formula & method & work of adhesion W_adh for rigid separation [J m-2] \\
\hline
single-layer TiS3 on a NbC(100) electrode & ML-r2SCAN+rVV10 & 0.84 \\
single-layer PbI2 on a VS2 electrode & ML-r2SCAN+rVV10 & 0.21 \\
single-layer BiOI on an AuIn2(111) electrode & ML-r2SCAN+rVV10 & 0.30 \\
single-layer SnS on a Pd(111) electrode & ML-r2SCAN+rVV10 & 2.01 \\
single-layer PdS2 on a Sn(101) electrode & ML-r2SCAN+rVV10 & 0.43 \\
monolayer ZrSe3 on Au(110) & ML-r2SCAN+rVV10 & 1.08 \\
single-layer MoS2 on a NbS2 electrode & ML-r2SCAN+rVV10 & 0.32 \\
monolayer HfS2 on PdTe2 & ML-r2SCAN+rVV10 & 0.24 \\
single-layer ZrS2 on an In(101) electrode & ML-r2SCAN+rVV10 & 0.57 \\
single-layer BiOBr on a Zr(0001) electrode & ML-r2SCAN+rVV10 & 1.59 \\
single-layer BiOBr on a Nb2CS2 electrode & ML-r2SCAN+rVV10 & 0.25 \\
single-layer WSi2N4 on a CoSi2(111) electrode & ML-r2SCAN+rVV10 & 0.34 \\